Surrogate-model predictions

Calculations on the B_Hf-Na_Hf pair in Hf0.5Zr0.5O2 in hafnia's polar orthorhombic form, with Hf and Zr in alternate (001) planes with ML-predicted HSE06 yield a Fermi-level-dependent binding energy at mid-gap of 0.26 eV.

With estimated HSE06, we obtain for the Al_Hf-Na_Hf complex in monoclinic HfO2 [P21/c] a binding energy with the Fermi level at the host's own trapped hole's level of 0.46 eV.

With estimated HSE06, we obtain for La on Ga's site next to Mg on Ga's site in hexagonal GaN a charge-neutral pair binding energy of 0.71 eV.

Calculations on the nearest-neighbour pair of the Zn_Mo substitutional defect and the Sn_Mo substitutional defect in bulk 2H-MoS2 with surrogate HSE06 (remark: shallow levels aren't counted) yield a ε(0/-1) referenced to the valence band edge of 0.07 eV.

With ML-predicted HSE06, we obtain for Re on the Zn sublattice and one Na atom in an interstitial position on neighbouring sites in InGaZnO4 [P2/m] (an ordered alloy) a binding energy (positive if they attract) (Re_Zn(+1) + Na_i(+1) → Re_Zn–Na_i(+2)) of -0.29 eV.

Calculations on the As_O-Fe_i complex in monoclinic ZrO2 with estimated HSE06 (remark: shallow levels aren't counted) yield a transition level below conduction band (+7/+5) of 3.78 eV.

With surrogate HSE06, we obtain for I on the O site next to an extra, interstitial Mn atom in rutile GeO2 a complex binding energy, I_O(+1) + Mn_i(0) + e⁻ → I_O–Mn_i(0) of 0.2 eV.

Calculations on the 1NN complex of one P atom in place of a host N atom with O occupying one N site in cubic BN with ML-predicted HSE06 yield a binding energy of the neutral pair of 0.31 eV.